CoAl(110) deposited on W2C(111) by ML-r2SCAN+rVV10 (remark: this method failed a lab check) => work of separation 3.40 J/m²
Al(111) deposited on TiN(110) by ML-r2SCAN+rVV10 (remark: this method failed a lab check) => work of separation 2.69 J/m²
Tl(0001) deposited on VN(001) by ML-r2SCAN+rVV10 (remark: this method failed a lab check) => work of separation 0.89 J/m²
CoAl(110) on Ni2B(101) (CuAl2 structure) by ML-r2SCAN+rVV10 (remark: this method failed a lab check) => work of separation 4.17 J/m²
Zn(0001) on YPO4(100) (zircon structure) by ML-r2SCAN+rVV10 (remark: this method failed a lab check) => work of separation 0.51 J/m²
Y(0001) deposited on Mg-ended MgB2(0001) by ML-r2SCAN+rVV10 (remark: this method failed a lab check) => work of separation 2.32 J/m²
Fe(110) deposited on corundum-type In2O3(0001) by ML-r2SCAN+rVV10 (remark: this method failed a lab check) => work of separation 1.78 J/m²
NiAl(110) on YVO4(110) (zircon structure) by ML-r2SCAN+rVV10 (remark: this method failed a lab check) => work of separation 0.79 J/m²
Ca(111) on GaN(10−10) (wurtzite structure) by ML-r2SCAN+rVV10 (remark: this method failed a lab check) => work of separation 2.04 J/m²
Cu(111) deposited on polar orthorhombic hafnia-type ZrO2(100) by ML-r2SCAN+rVV10 (remark: this method failed a lab check) => work of separation 0.96 J/m²
Mo(110) on SrF2(110) (fluorite structure) by ML-r2SCAN+rVV10 (remark: this method failed a lab check) => work of separation 0.59 J/m²
Au(001) deposited on Al-ended Ti2AlN(0001) by ML-r2SCAN+rVV10 (remark: this method failed a lab check) => work of separation 3.33 J/m²
Nb(110) on SnO(001) (litharge structure) by ML-r2SCAN+rVV10 (remark: this method failed a lab check) => work of separation 1.54 J/m²
Pt3Sn(111) deposited on baddeleyite-type HfO2(−111) by ML-r2SCAN+rVV10 (remark: this method failed a lab check) => work of separation 1.07 J/m²
Pt(001) deposited on tungsten carbide-type TaN(10−10) by ML-r2SCAN+rVV10 (remark: this method failed a lab check) => work of separation 2.78 J/m²
Nb(110) deposited on NbN(001) by ML-r2SCAN+rVV10 (remark: this method failed a lab check) => work of separation 3.21 J/m²
Hf(0001) deposited on Si-ended W5Si3(110) by ML-r2SCAN+rVV10 (remark: this method failed a lab check) => work of separation 4.11 J/m²
Be(0001) deposited on ZrN(110) by ML-r2SCAN+rVV10 (remark: this method failed a lab check) => work of separation 2.99 J/m²
Bi(0001) deposited on Sr-ended SrZrO3(101) by ML-r2SCAN+rVV10 (remark: this method failed a lab check) => work of separation 0.37 J/m²
Tl(0001) deposited on ReO3(110) by ML-r2SCAN+rVV10 (remark: this method failed a lab check) => work of separation 0.74 J/m²
Y(0001) deposited on Ta2B(101) by ML-r2SCAN+rVV10 (remark: this method failed a lab check) => work of separation 3.39 J/m²
Pb(001) on LaScO3(010) (orthorhombic perovskite structure) by ML-r2SCAN+rVV10 (remark: this method failed a lab check) => work of separation 0.94 J/m²
Os(0001) on TaN(11−20) (ε-TaN structure) by ML-r2SCAN+rVV10 (remark: this method failed a lab check) => work of separation 3.11 J/m²
RuAl(110) deposited on GaN(11−20) by ML-r2SCAN+rVV10 (remark: this method failed a lab check) => work of separation 2.30 J/m²
Na(110) deposited on Ti-ended CaTiO3(010) by ML-r2SCAN+rVV10 (remark: this method failed a lab check) => work of separation 1.08 J/m²
Rh(001) on VN(110) (rock salt structure) by ML-r2SCAN+rVV10 (remark: this method failed a lab check) => work of separation 4.17 J/m²
Pb(111) deposited on LaOCl(001) by ML-r2SCAN+rVV10 (remark: this method failed a lab check) => work of separation 0.26 J/m²
Ag(111) deposited on PtSi(011) by ML-r2SCAN+rVV10 (remark: this method failed a lab check) => work of separation 2.13 J/m²
Mg(0001) deposited on La2O3(0001) by ML-r2SCAN+rVV10 (remark: this method failed a lab check) => work of separation 0.72 J/m²
Na(110) on TeO2(101) (paratellurite structure) by ML-r2SCAN+rVV10 (remark: this method failed a lab check) => work of separation 1.52 J/m²
Pt3Sn(111) deposited on CaMoO4(001) by ML-r2SCAN+rVV10 (remark: this method failed a lab check) => work of separation 0.55 J/m²
Sn(100) deposited on LiTaO3(11−20) by ML-r2SCAN+rVV10 (remark: this method failed a lab check) => work of separation 0.52 J/m²